Machine-learning estimates, not calculations

surrogate r²SCAN+rVV10 predicts that Cu2SnTe3(121) [Imm2]/TaRu(101) [P4/mmm] has a work of separation of 2.48 J/m². surrogate r²SCAN+rVV10 gives YSi(001) [Cmcm]/PtSn(10-10) [P6_3/mmc] a work of separation of 2.15 J/m². surrogate r²SCAN+rVV10 gives SiTe2(0001) [P-3m1]/Sb(0001) [R-3m] a work of separation of 0.29 J/m². surrogate r²SCAN+rVV10 gives Ni(110) [Fm-3m]/Cu6Sn5(100) [C2/c] a work of separation of 3.34 J/m². surrogate r²SCAN+rVV10 gives P21/c MoO2(100) on I4/mmm Pt2Si(101) a work of separation of 1.11 J/m². surrogate r²SCAN+rVV10 gives LiI(110) [Fm-3m]/LiOH(001) [P4/nmm] a work of separation of 0.27 J/m². surrogate r²SCAN+rVV10 gives Mo(110) on top of CuAl2-structured W2B(101) (remark: this method has passed no lab check, and failed one on pairs that react) a work of separation of 5.49 J/m². surrogate r²SCAN+rVV10 gives TaTe2(20-1) [C2/m]/Y2C(0001) [R-3m] a work of separation of 2.41 J/m². surrogate r²SCAN+rVV10 predicts that P-3m1 HfTe2(0001) on F-43m BeTe(111)B (remark: this method failed a lab check: work of separation) has a work of separation of 0.28 J/m². surrogate r²SCAN+rVV10 gives Fm-3m ZrB12(111) on P6/mmm La10Si8O3(10-10) a work of separation of 3.31 J/m². surrogate r²SCAN+rVV10 predicts that ZnSnP2(100) [I-42d]/KNiF3(100) [Pm-3m] has a work of separation of 0.6 J/m². surrogate r²SCAN+rVV10 predicts that P63/mmc Na3P(10-10) on Pmc21 ScAlN2(010) [wurtzite (10-10)] has a work of separation of 1.18 J/m².